Estimates for ideal, clean interfaces

ML-estimated r²SCAN+rVV10 run on TaN(100) [Fm-3m]/Be(0001) [P6_3/mmc] finished: work of separation = 2.62 J/m²
ML-estimated r²SCAN+rVV10 run on YPt3(100) [Pm-3m]/LaZn5(10-10) [P6/mmm] finished: work of separation = 4.28 J/m²